Calculated results with some random noise added

{"formula": "HfO2", "sg": "Pca21", "case": "interstitial P atoms in charge state +5, polar orthorhombic", "xc": "approximate r2SCAN", "migration barrier (along [0 0 1]) [eV]": 1.43}